These calculated values have been blurred a little, so none is exact

* 2H-aluminium nitride, Ti-Zr pair (Ti(Al)–Zr(Al)): approximate HSE06 E_CBM - E(0/-) 0.66 eV
* hafnium(IV) oxide (HfO2) (No. 29), C-C pair (C(O)–C(O)): approximate HSE06 (remark: the host may rearrange around C_O–C_O(+8); C_O–C_O(+8) may not be converged; the host may rearrange around C_O–C_O(+6); C_O–C_O(+6) may not be converged; a level of C_O–C_O may be missing) E_CBM - E(8+/6+) 4.57 eV
* quartz (silicon(IV) oxide) (No. 154), vacancy-vacancy pair (v(O)–v(Si)): approximate HSE06 (remark: a lower state of v_O–v_Si(+2) may be missing; v_O–v_Si(+2) may not be converged) E_CBM - E(2+/0) 6.15 eV
* α-Al2O3 (R-3c), La on Al's site next to interstitial O: approximate HSE06 E_CBM - E(0/2-) 3.38 eV
* 4H-carborundum, Cl-P pair (Cl(C)–P(Si)): approximate HSE06 E_CBM - E(3+/2+) 2.45 eV
* HfZrO4 (Pc), Ga on Hf's site next to N on O's site, an ordered alloy: approximate HSE06 E_CBM - E(+/2-) 3.37 eV